A machine-learned model estimated all of the following values to approximate the stated functional; they are not calculations or measurements. Some random noise has been added.

In the surrogate r2SCAN meta-GGA description of substitutional Zn at the interface between TiSi₂ and Ge(001) (remark: an idealized interface), the interface segregation energy (referenced to the dopant inside the semiconductor, negative if the best interface site attracts it) is -1.2 eV.
With the surrogate r2SCAN meta-GGA functional, the segregation energy per atom (most stable interface position minus a position inside the semiconductor) for the HfO₂/Ge(001) heterointerface hosting an extra N atom between lattice sites (remark: an idealized interface; a learned potential made the glass) works out to about -0.82 eV.
With surrogate r2SCAN meta-GGA, the interface segregation energy for Ga at a site normally held by Si sitting between the Hf₂Cu film and the Si(110) surface (remark: an idealized interface) is -1.06 eV.
Within the surrogate r2SCAN meta-GGA approximation, the best-site segregation energy (interface minus semiconductor interior) for substitutional As at the interface that SiGe(110) forms with NiGa (remark: an idealized interface) takes the value about -1.1 eV.
The surrogate r2SCAN meta-GGA number for the minimum segregation energy (interface minus semiconductor interior, at the most favourable site) of Be on the Si sublattice at the boundary between Si(001) and a film of LaZn (remark: an idealized interface) is -1.8 eV.
If surrogate r2SCAN meta-GGA is used for an interface between Nb₃Ga₂ and Si(110) containing Se on a host lattice site (remark: an idealized interface), the resulting interfacial segregation energy is -1.9 eV.
Based on surrogate r2SCAN meta-GGA, the dopant segregation energy (positive if the dopant prefers the semiconductor interior to every interface site) for Te occupying one Si site at the buried interface of Tl (hcp)-covered SiGe(110) (remark: an idealized interface) is estimated at -2.5 eV.
When an interface between V₂B₃ (relaxed from COD 1510956) and Si(001) containing substitutional N (remark: an idealized interface) is treated with surrogate r2SCAN meta-GGA, the interfacial dopant segregation energy is about -3.29 eV.
Surrogate r2SCAN meta-GGA predicts the segregation energy (negative when the best interface site is more stable than a site inside the semiconductor) for an extra Li atom between lattice sites at the junction of Sn and Ge(111) (remark: an idealized interface) to be -0.59 eV.
The best-site segregation energy (interface minus semiconductor interior) for one Se atom in place of a host Si atom sitting between the PtGe film and the Si(001) surface (remark: an idealized interface), according to surrogate r2SCAN meta-GGA, is -1.7 eV.
Going by surrogate r2SCAN meta-GGA, the segregation energy for the Sc₂Pt/Si(111) interface with the Pd interstitial (remark: an idealized interface) should be about -1.14 eV.
For reference, the surrogate r2SCAN meta-GGA bulk-to-interface transfer energy (dopant energy at the best interface site minus that in the semiconductor) for one Cu atom in an interstitial position sitting between the Ca film and the Si(001) surface (remark: an idealized interface) is -1.7 eV.
Surrogate r2SCAN meta-GGA puts the segregation energy per atom (most stable interface position minus a position inside the semiconductor) for Zn occupying one Si site at the junction of TiN and Si(111) (remark: an idealized interface) at -1.9 eV.
Surrogate r2SCAN meta-GGA puts the segregation energy (best interface site versus semiconductor bulk, negative values favour pile-up) for one P atom in place of a host Si atom at the SiGe(001) face beneath a layer of Lu (remark: an idealized interface) at about -2.6 eV.
Checked the surrogate r2SCAN meta-GGA segregation energy (final minus initial energy as the dopant leaves the semiconductor interior for the best interface site) for the vanadium interstitial at the La₅Si₃/SiGe(001) interface (remark: an idealized interface) and got -1.4 eV.
